All results below come from a machine-learned surrogate that estimates what the named method would give; none is a calculation or measurement. Some random noise has been added.

ML-predicted HSE06 predicts the pairing energy for neutral pair from neutral constituents (energy released on pairing) for Sn on C's site next to interstitial Al in C (Fd-3m) to be about -0.1 eV.
Based on ML-predicted r2SCAN, the relaxed work of separation (cost per unit area of detaching the film, with the impurity on the more favourable face) for the Ti (0001)/VSi-terminated V3Si (001) interface after the addition of P at a coverage of 3/4 ML (remark: not checked against measurements) is estimated at about 2.7 J/m2.
With ML-predicted HSE06, the binding energy for neutral pair from neutral constituents (positive means attraction) for a pair made of a N monovacancy and B-site Pd in h-BN is 5.5 eV.
The ML-predicted r2SCAN+rVV10 result for the relaxed adhesion energy (work per area to split the interface, minimized over which surface keeps the impurity) of ReO3 (110) coated with Au (111), with 1.4e15 S atoms per square centimetre at the boundary (remark: this method has passed no lab check, and failed one on pairs that react) is about 0.5 J/m2.
In this work, the stepwise interstitial binding energy for the W interstitial attached to a monovacancy with four Sb substituted in its first shell in diamond-cubic Ge (Fd-3m) (remark: all defects neutral) at the ML-predicted HSE06 level is 1.56 eV.
What does ML-predicted HSE06 give for the association energy (positive if bound) for neutral pair from neutral constituents of interstitial Au next to interstitial Cl in diamond cubic Si (Fd-3m)? about 1.09 eV.
Method: ML-predicted r2SCAN; property: relaxed separation work (lower of the values for leaving the impurity on the film or on the substrate); structure: Ga (010) on BeO (11-20) with 8.9 B atoms per square nanometre between them (remark: not checked against measurements); value: 0.3 J/m2.
What does ML-predicted HSE06 give for the binding energy E_b (neutral defects, energy released on pairing) of Sr on Si's site next to interstitial Fe in diamond cubic Si (Fd-3m)? 2.4 eV.
Result for Cr on Ge's site next to interstitial Al in diamond-cubic Ge (Fd-3m), ML-predicted HSE06 level, E_b (neutral pair from neutral constituents, energy cost of separating the pair): 1.9 eV.
Note on PdH on Si (111) with Zn on the Si sublattice at the interface (remark: an idealized interface): interfacial segregation energy with ML-predicted r2SCAN is -2.1 eV.
